Estimates for ideal, clean interfaces

compound, theory, remark, work of separation [J/m²]
P4_12_12 SiO2 (100) on a R-3c AlF3 (11-20) substrate, surrogate r2SCAN+rVV10, -, 2.04
Fm-3m Cs2SnCl6 (110) on an I-42m Cu2ZnGeS4 (110) substrate, surrogate r2SCAN+rVV10, -, 0.24
P6_3/mmc Ti3Al (0001) on a Fm-3m SrS (100) substrate, surrogate r2SCAN+rVV10, this method failed a lab check: work of separation, 1.06
P4_2/mnm MoO2 (100) on a P6_3/mmc Tl (10-10) substrate, surrogate r2SCAN+rVV10, -, 0.78
Fm-3m Pt (110) on an I4_1/amd Mg2NF (101) substrate, surrogate r2SCAN+rVV10, this method failed a lab check: work of separation, 1.82
Fd-3m LuRh2 (100) on an I4_1md NbP (001) substrate, surrogate r2SCAN+rVV10, -, 4.3
R-3c AlF3 (10-14) on a Pm-3m Ca3BiN (110) substrate, surrogate r2SCAN+rVV10, -, 0.96
Fd-3m LuRh2 (100) on an I4/mcm Nb5Si3 (100) substrate, surrogate r2SCAN+rVV10, -, 4.33
P6_3/mmc Ta2AlC (0001) on a Pnma CoB (001) substrate, surrogate r2SCAN+rVV10, -, 6.72
P4/mmm SrNb4O6(001) on I4mm Pb2ZrTiO6(110) [perovskite (100)], surrogate r2SCAN+rVV10, this method failed a lab check: work of separation, 2.96
Rh(001) on ZrSi(111) (FeB structure), surrogate r2SCAN+rVV10, "this method has passed no lab check, and failed one on pairs that react", 4.92
Cmcm CaTi2O4 (010) on a Cmcm BaPd (111) substrate, surrogate r2SCAN+rVV10, -, 1.48
Fm-3m ThN (100) on a Cmcm CaAg (001) substrate, surrogate r2SCAN+rVV10, -, 1.32
P2_13 CoSi (100) on an Ima2 Ba2In2O5 (100) substrate, surrogate r2SCAN+rVV10, this method failed a lab check: work of separation, 2.38
I4/m Nb5Te4 (110) on a Fm-3m CaS (100) substrate, surrogate r2SCAN+rVV10, this method failed a lab check: work of separation, 0.32
Fm-3m Ag (111) on a P3_112 V6C5 (0001) substrate, surrogate r2SCAN+rVV10, -, 2.78
Fm-3m Ni (111) on a Fd-3m Bi2Ru2O7 (111) substrate, surrogate r2SCAN+rVV10, -, 2.27
Pm-3m HoTl (110) on a P2/c InNbO4 (110) substrate, surrogate r2SCAN+rVV10, this method failed a lab check: work of separation, 2.69
R-3m Bi2Te2S (0001) on a Fm-3m SrS (100) substrate, surrogate r2SCAN+rVV10, -, 0.34
C2/m CuAl(001) on Fm-3m LuS(100), surrogate r2SCAN+rVV10, -, 1.94
Cmcm ZrSi (001) on a Pm-3m ZrIr3 (100) substrate, surrogate r2SCAN+rVV10, -, 5.2
P6_3/mmc Re (0001) on a Pbca HfO2 (001) substrate, surrogate r2SCAN+rVV10, this method failed a lab check: work of separation, 1.84
P-62m Pd2Si (11-21) on a Pm-3m Pd3Sn (111) substrate, surrogate r2SCAN+rVV10, -, 2.98
Fm-3m Co2MnSn (100) on a P4/nmm HfSiS (001) substrate, surrogate r2SCAN+rVV10, -, 1.89
R-3m HgIn(01-12) on P-31m Ta2N(10-10), surrogate r2SCAN+rVV10, -, 2.2
R-3m B6As (01-12) on a 6H SiC (0001)A substrate, surrogate r2SCAN+rVV10, -, 3.39
Pm-3n Nb3Pt (111) on a P-3m1 CaO2H2 (0001) substrate, surrogate r2SCAN+rVV10, this method failed a lab check: work of separation, 1.22
P6_322 SrTa4O11 (10-12) on a R-3m Ba3Nb2O8 (01-12) substrate, surrogate r2SCAN+rVV10, -, 1.44
Pm-3m Cu3Au (100) on an I4_1md TaP (001) substrate, surrogate r2SCAN+rVV10, -, 4.12
Cmcm CsCuO(010) on P4/mbm RbAlF4(100), surrogate r2SCAN+rVV10, -, 0.62
P4_132 Mo3Al2C (100) on a Pm-3m RbCaF3 (100) substrate, surrogate r2SCAN+rVV10, this method failed a lab check: work of separation, 1.12
Pnma SrCaSn (100) on a Pnma Sr2Si (100) substrate, surrogate r2SCAN+rVV10, -, 1.47